{"compound": "Sr4RuO6", "space_group": "C2", "method": "ML-r2SCAN + SOC", "magnitude of the conduction-band spin splitting [meV]": 0.3}
{"compound": "monoclinic Ba5 O6 Sr1", "space_group": "C2/m, monoclinic", "method": "ML-r2SCAN + SOC", "magnitude of the conduction-band spin splitting [meV]": 0.0}
{"compound": "tetragonal Ac4 Al3 Cr1 O12", "space_group": "P4/mmm, tetragonal", "method": "ML-r2SCAN + SOC", "magnitude of the conduction-band spin splitting [meV]": 0.0}
{"compound": "CsCaZrF7", "space_group": "Cmcm", "method": "ML-r2SCAN + SOC", "magnitude of the conduction-band spin splitting [meV]": 0.0}